Compound & Symmetry & System & Theory & Thermal diffusivity of the lattice [mm²/s] \\
\hline
orthorhombic CaAl$_{2}$Se$_{4}$ & Imma, orthorhombic & calculated at 300 K & ML-r²SCAN+rVV10 & 2.9 \\
monoclinic PrAsO$_{4}$ & P2$_{1}$/c, monoclinic & calculated at 300 K & ML-DFT (r2SCAN) & 1.4 \\
CsKLiTlGeO4 & P2221 & at 300 K & ML-DFT (r2SCAN) & 0.38 \\
monoclinic Li$_{2}$SnAsN & P2$_{1}$/m, monoclinic & calculated at 300 K & ML-DFT (r2SCAN) & 2.3 \\
Ni2Te3O8 & C2/c & at 300 K & ML-r²SCAN+U & 1.6 \\
orthorhombic CuGeRhS$_{4}$ & Imma, orthorhombic & calculated at 300 K & ML-DFT (r2SCAN) & 5 \\
tetragonal MgTcInO$_{4}$ & P4$_{1}$22, tetragonal & calculated at 300 K & ML-r²SCAN+U & 6 \\
monoclinic PrPSe$_{4}$ & P2$_{1}$/c, monoclinic & calculated at 300 K & ML-DFT (r2SCAN) & 0.7 \\
orthorhombic RbV(HPO$_{3}$)$_{2}$ & Cmc2$_{1}$, orthorhombic & calculated at 300 K & ML-r²SCAN+U & 1.0 \\
Mg2Ge2SbAs3 & C2 & at 300 K & ML-DFT (r2SCAN) & 7 \\
CaHgO2 & R-3m & at 300 K & ML-DFT (r2SCAN) & 8 \\
hexagonal BaAl(YO$_{3}$)F$_{2}$ & P6$_{3}$/m, hexagonal & calculated at 300 K & ML-DFT (r2SCAN) & 1.0 \\
orthorhombic Ca$_{2}$Sn & - & calculated at 300 K & ML-DFT (r2SCAN) & 1.2 \\
triclinic C$_{9}$H$_{15}$N$_{3}$O$_{6}$S & P$\bar{1}$, triclinic & calculated at 300 K & ML-DFT (r2SCAN) & 0.9 \\
SrBe2As2 & I4/mmm & at 300 K & ML-r²SCAN+rVV10 & 3.6 \\
rhombohedral CaMgSe$_{2}$ & R$\bar{3}$m, rhombohedral & calculated at 300 K & ML-DFT (r2SCAN) & 3.5 \\
Gd$_{2}$Zr$_{2}$O$_{7}$ pyrochlore & - & calculated at 300 K & ML-DFT (r2SCAN) & 0.7 \\
trigonal Rb$_{2}$AlS$_{3}$ & P3, trigonal & calculated at 300 K & ML-r²SCAN+rVV10 & 0.6 \\
Sr4LaAs3O12 & R-3m & at 300 K & ML-r²SCAN+U & 0.4 \\
cubic Cu$_{3}$Hf$_{2}$Ta$_{2}$O$_{12}$ & Pn$\bar{3}$, cubic & calculated at 300 K & ML-r²SCAN+U & 2.1 \\
tetragonal KIn$_{3}$P$_{2}$S$_{2}$ & P$\bar{4}$m2, tetragonal & calculated at 300 K & ML-DFT (r2SCAN) & 2.0 \\
NiMnF8 & P-421m & at 300 K & ML-r²SCAN+U & 1.0 \\
rhombohedral CoSc$_{2}$SiS$_{6}$ & R3, rhombohedral & calculated at 300 K & ML-r²SCAN+U & 1.8 \\
Y$_{2}$ZnSe$_{4}$ spinel & - & calculated at 300 K & ML-r²SCAN+rVV10 & 2.9 \\